# Neural-network predictions for materials that may not exist

Crystal, Space group, System, Method, Remark, Result
cubic Ca2TmNbO6, Fm-3m, "Ca vacancy (V_Ca), in the growth that favours it most", ML-r2SCAN with HSE06 band edges, further charges may be stable, defect formation energy at mid-gap 0.3 eV
NaGa3Sb2Se2, P-4m2, "interstitial H, in the growth that favours it most", ML-r2SCAN with HSE06 band edges, further charges may be stable, defect formation energy at mid-gap 1.5 eV
NbON, P21/c, "interstitial C, in the growth that favours it most", ML-r2SCAN with HSE06 band edges, further charges may be stable, defect formation energy at mid-gap 3.2 eV
orthorhombic MgGa2SiAs4, P222_1, interstitial B (B_i), "an ML model of the study of a defect (r2SCAN, against HSE06's band edges)", further charges may be stable, ΔEf of the defect at midgap under optimal growth conditions for its formation 3.8 eV
monoclinic scandium niobate (ScNbO4), P2/c, "vanadium on the Nb site, in the growth that favours it most", ML-r2SCAN with HSE06 band edges, further charges may be stable, defect formation energy at mid-gap 0.2 eV
rhombohedral cesium chlorate (CsClO3), R3m, interstitial H (H_i), "an ML model of the study of a defect (r2SCAN, against HSE06's band edges)", further charges may be stable, ΔEf of the defect at midgap under optimal growth conditions for its formation 1.7 eV
Cu3POSe3, Cm, "Br on Se's site, in the growth that favours it most", ML-r2SCAN with HSE06 band edges, further charges may be stable, defect formation energy at mid-gap 1.2 eV
monoclinic yttrium tantalate (YTaO4), P2/c, "Ti on the Ta site (Ti_Ta), in the growth that favours it most", ML-r2SCAN with HSE06 band edges, further charges may be stable, defect formation energy at mid-gap -0.2 eV
MgSc2S4, Cmmm, "Co on Mg's site, in the growth that favours it most", ML-r2SCAN+rVV10 with HSE06 band edges, further charges may be stable, defect formation energy at mid-gap 0.4 eV
RhSb2, P21/c, "S on Sb's site, in the growth that favours it most", ML-r2SCAN with HSE06 band edges, further charges may be stable, defect formation energy at mid-gap 0.7 eV
orthorhombic NaBaP3O9, P2_12_12_1, "interstitial H (H_i), in the growth that favours it most", ML-r2SCAN with HSE06 band edges, further charges may be stable, defect formation energy at mid-gap 1.4 eV
monoclinic Al2GaCu3Te4S2, C2, "Cu vacancy (V_Cu), in the growth that favours it most", ML-r2SCAN+rVV10 with HSE06 band edges, further charges may be stable, defect formation energy at mid-gap -0.3 eV
rhombohedral RbK2Cu3As2, R-3m, "antisite As on the K sublattice (As_K), in the growth that favours it most", ML-r2SCAN with HSE06 band edges, further charges may be stable, defect formation energy at mid-gap 1.9 eV
orthorhombic yttrium fluoride (YF3), Pnma, "interstitial H (H_i), in the growth that favours it most", ML-r2SCAN with HSE06 band edges, further charges may be stable, defect formation energy at mid-gap 1.8 eV
tetragonal lithium indium oxide (LiInO2), I4_1/amd, interstitial Cu (Cu_i), "an ML model of the study of a defect (r2SCAN, against HSE06's band edges)", further charges may be stable, ΔEf of the defect at midgap under optimal growth conditions for its formation 1.6 eV
Ce3NaGeS7, "P63, #173", "Ge antisite on the Ce site, at the defect's most favorable μ limit", ML-r2SCAN with HSE06 band edges, further charges may be stable, defect formation energy at mid-gap 1.1 eV
orthorhombic HgZn3Se4, Pmn2_1, "Al on the Zn site (Al_Zn), in the growth that favours it most", ML-r2SCAN+rVV10 with HSE06 band edges, further charges may be stable, defect formation energy at mid-gap 0.0 eV
rhombohedral Rh2Ge3Se3, R-3, "N on the Se site (N_Se), in the growth that favours it most", ML-r2SCAN with HSE06 band edges, further charges may be stable, defect formation energy at mid-gap 3.0 eV
hexagonal gallium monoxide (GaO), P6_3/mmc, "Ga vacancy (V_Ga), in the growth that favours it most", ML-r2SCAN+rVV10 with HSE06 band edges, further charges may be stable, defect formation energy at mid-gap 4.2 eV
Na2PdSe2, Immm, interstitial H, "an ML model of the study of a defect (r2SCAN+rVV10, against HSE06's band edges)", further charges may be stable, ΔEf of the defect at midgap under optimal growth conditions for its formation 1.6 eV
Mg3SbN, Pm-3m, interstitial H, "an ML model of the study of a defect (r2SCAN+rVV10, against HSE06's band edges)", further charges may be stable, ΔEf of the defect at midgap under optimal growth conditions for its formation 1.5 eV
Li2CaSnGeTe4, Cm, interstitial Li, "an ML model of the study of a defect (r2SCAN, against HSE06's band edges)", further charges may be stable, ΔEf of the defect at midgap under optimal growth conditions for its formation 0.8 eV
monoclinic Sc2S5, C2/c, "antisite Sc on the S sublattice (Sc_S), in the growth that favours it most", ML-r2SCAN+rVV10 with HSE06 band edges, further charges may be stable, defect formation energy at mid-gap 3.4 eV
triclinic magnesium pyrovanadate (Mg2V2O7), P-1, "B on the O site (B_O), in the growth that favours it most", ML-r2SCAN with HSE06 band edges, further charges may be stable, defect formation energy at mid-gap 3.5 eV
AgGaTeSe, Cc, "As on Se's site, in the growth that favours it most", ML-r2SCAN+rVV10 with HSE06 band edges, further charges may be stable, defect formation energy at mid-gap 0.6 eV
monoclinic zinc diphosphide (ZnP2), P2_1/c, interstitial H (H_i), "an ML model of the study of a defect (r2SCAN, against HSE06's band edges)", further charges may be stable, ΔEf of the defect at midgap under optimal growth conditions for its formation 1.7 eV
orthorhombic TiSn7O16, Immm, "interstitial H (H_i), in the growth that favours it most", ML-r2SCAN with HSE06 band edges, further charges may be stable, defect formation energy at mid-gap -0.4 eV
monoclinic ScPaS4, C2/m, "antisite Sc on the S sublattice (Sc_S), in the growth that favours it most", ML-r2SCAN+rVV10 with HSE06 band edges, further charges may be stable, defect formation energy at mid-gap 2.2 eV
monoclinic ZrWO2N2, P2_1, "C on the O site (C_O), in the growth that favours it most", ML-r2SCAN with HSE06 band edges, further charges may be stable, defect formation energy at mid-gap 3.4 eV
tetragonal AgGa2SbTe2, I-4m2, "antisite Sb on the Te sublattice (Sb_Te), in the growth that favours it most", ML-r2SCAN+rVV10 with HSE06 band edges, further charges may be stable, defect formation energy at mid-gap 0.4 eV
orthorhombic Cu3ZnO4, Pmmm, "Cu vacancy (V_Cu), in the growth that favours it most", ML-r2SCAN with HSE06 band edges, further charges may be stable, defect formation energy at mid-gap 1.1 eV